Estimates for ideal, clean interfaces

crystal & theory & remark & work of separation [J/m^2] \\
\hline
Pnma LaLuO₃ (001) on top of Cmme Pb₂OClF (010) & estimated r²SCAN+rVV10 & - & 0.72 \\
P6₃/mmc MnBi (101̄0) on top of P4̄m2 AlInAs₂ (112) [zincblende (110)] & estimated r²SCAN+rVV10 & this method failed a lab check: work of separation & 1.1 \\
R3̄c AlF₃ (112̄0) on top of Fm3̄m RbBr (110) & estimated r²SCAN+rVV10 & - & 0.39 \\
P4/nmm NdOCl(001) on I-4 ZnGa2Te4(100) & estimated r²SCAN+rVV10 & - & 0.25 \\
Mg (0001) coating on ThO₂ (110) & estimated r²SCAN+rVV10 & this method failed a lab check: a work of adhesion's change between two substrates & 0.82 \\
I4/mmm VNi₃ (112) on top of I4₁md NbAs (101) & estimated r²SCAN+rVV10 & - & 3.65 \\
Pm3̄m PrMg (100) on top of Pnma Co₂Si (100) & estimated r²SCAN+rVV10 & - & 3.87 \\
P4/mmm FeNi (100) on top of Fm3̄m KCl (110) & estimated r²SCAN+rVV10 & this method failed a lab check: work of separation & 0.68 \\
Pm-3n Mo3Ga(100) on C2/c BiVO4(010) & estimated r²SCAN+rVV10 & this method failed a lab check: work of separation & 1.95 \\
Ce (001) coating on LiF (001) & estimated r²SCAN+rVV10 & this method failed a lab check: a work of adhesion's change between two substrates & 0.37 \\
P-31c Ti6O(10-10) on Fm-3m Co2FeSi(111) & estimated r²SCAN+rVV10 & - & 5.35 \\
P4/mmm NbIr(101) on Aea2 Si2CN4(100) & estimated r²SCAN+rVV10 & this method failed a lab check: work of separation & 2.16 \\